Surrogate-model predictions

When I4/mmm In(101) on I-42d CuAlTe2(110) is calculated with ML-estimated r2SCAN+rVV10 (remark: this method failed a lab check: work of separation), the W_sep is 0.6 J/m2.
We ran ML-estimated r2SCAN+rVV10 on the VNi3(001) (I4/mmm)/Cr3C2(001) (Pnma) interface and found that its W_sep is 5.6 J/m2.
When R-3m B6P(10-11) on F-43m AlSb(110) is calculated with ML-estimated r2SCAN+rVV10, the W_sep is 1.9 J/m2.
We ran ML-estimated r2SCAN+rVV10 on the SrSn2As2(0001) (R-3m)/KLaTe2(0001) (R-3m) interface (remark: this method failed a lab check: work of separation) and found that its W_sep is 0.2 J/m2.
We ran ML-estimated r2SCAN+rVV10 on P63/mmc CuS(0001) on P-3m1 Co2AlSi2(0001) and found that its W_sep is 1.9 J/m2.
We ran ML-estimated r2SCAN+rVV10 on the Cu(110) (Fm-3m)/Ac(111) (Fm-3m) interface and found that its W_sep is 2.8 J/m2.
When the HfRu(111) (Pm-3m)/AlAs(110) (F-43m) interface is calculated with ML-estimated r2SCAN+rVV10 (remark: this method failed a lab check: work of separation), the W_sep is 3 J/m2.
When the Rh(001)/CoSi(110) (FeSi type) interface is calculated with ML-estimated r2SCAN+rVV10 (remark: this method has passed no lab check, and failed one on pairs that react), the W_sep is 4.3 J/m2.
When the MgCu2(100) (Fd-3m)/Li(100) (Im-3m) interface is calculated with ML-estimated r2SCAN+rVV10, the W_sep is 2 J/m2.
When the ZrSi(001) (Cmcm)/NiSi(011) (Pnma) interface is calculated with ML-estimated r2SCAN+rVV10, the W_sep is 3 J/m2.
We ran ML-estimated r2SCAN+rVV10 on the Ti2O(01-11) (P-3m1)/GaAs(100) (F-43m) interface (remark: this method failed a lab check: work of separation) and found that its W_sep is 2.2 J/m2.
When I4/mmm Mn2Au(001) on I4/mcm Hf2Si(101) is calculated with ML-estimated r2SCAN+rVV10, the W_sep is 3.4 J/m2.
When the PdAs2(110) (Pa-3)/Re(10-10) (P63/mmc) interface is calculated with ML-estimated r2SCAN+rVV10, the W_sep is 3 J/m2.
When the Cu2CdSnTe4(101) (I-42m)/BiO2(100) (C2/c) interface is calculated with ML-estimated r2SCAN+rVV10, the W_sep is 0.4 J/m2.
When Im-3m Li(111) on P63/mmc V2AlC(0001) is calculated with ML-estimated r2SCAN+rVV10, the W_sep is 2.3 J/m2.
When the Bi2Te3(0001) (R-3m)/NaF(100) (Fm-3m) interface is calculated with ML-estimated r2SCAN+rVV10, the W_sep is 0.2 J/m2.